Compound, Symmetry, Theory, Result
CaAg7Ge5, Imm2, ML-r²SCAN, estimated band gap 0.00 eV
yttrium dioxycarbonate, C2/c, ML-r²SCAN, electronic permittivity 3.53